Formula & Space group & Case & Functional & Surface formation energy [J/m^2] \\
\hline
ScBiO2Cl2 & Pmm2 & (010) surface & ML-DFT (r2SCAN) & 0.22 \\